Learned estimates of DFT results for possibly hypothetical materials (not calculations)

* cubic antiperovskite Ca3SbN: ML-r2SCAN+rVV10 vibrational free energy (100 K) 35 meV/atom
* Sr3MgON2 (P4/mmm): ML-r2SCAN vibrational free energy (100 K) 43 meV/atom
* cesium sodium copper hydride Cs4Na2Cu3H12 (#64): ML-r2SCAN vibrational free energy (100 K) 99 meV/atom
* barium strontium hafnium oxide Ba2Sr2Hf3O10 (#9): ML-r2SCAN vibrational free energy (100 K) 48 meV/atom
* LuNaAs2O7 (#5): ML-r2SCAN vibrational free energy (100 K) 68 meV/atom
* Cu2GeMoO2F9 (#9): ML-r2SCAN+U vibrational free energy (100 K) 55 meV/atom
* Ga2MnSeO8 (#65): ML-r2SCAN+U vibrational free energy (100 K) 79 meV/atom
* ScCaAs2 (P-6m2): ML-r2SCAN+rVV10 vibrational free energy (100 K) 27 meV/atom
* iron phosphide FeP (#166): ML-r2SCAN vibrational free energy (100 K) 51 meV/atom
* Na2CN2 (I4/mmm): ML-r2SCAN vibrational free energy (100 K) 83 meV/atom
* Ag2B2Te3Se (C2): ML-r2SCAN+rVV10 vibrational free energy (100 K) 31 meV/atom
* CeH2CP2O6 (#12): ML-r2SCAN+U vibrational free energy (100 K) 127 meV/atom